Surrogate-model predictions

| compound | symmetry | system | theory | remark | result |
|---|---|---|---|---|---|
| diamond cubic silicon | - | defect pair of substitutional antimony and the manganese interstitial | surrogate DFT-HSE06 | shallow levels aren't counted | (+/0) defect level below the bottom of the conduction band 0.13 eV |
| monoclinic ZrO2 | P21/c | C on O's site next to Fe on Zr's site | ML-predicted DFT-HSE06 | shallow levels aren't counted | (+/0) defect level below the bottom of the conduction band 1.83 eV |
| BN (boron nitride) | F-43m | defect pair of substitutional fluorine on the nitrogen site and substitutional phosphorus on the nitrogen site | ML-estimated DFT-HSE06 | shallow levels aren't counted | (+/0) defect level below the bottom of the conduction band 2.19 eV |
| HfZrO4 (HZO) | Pc | defect pair of substitutional carbon on the oxygen site and substitutional potassium on the zirconium site, ordered alloy phase | ML-predicted DFT-HSE06 | shallow levels aren't counted | (+/-) defect level below the bottom of the conduction band 2.12 eV |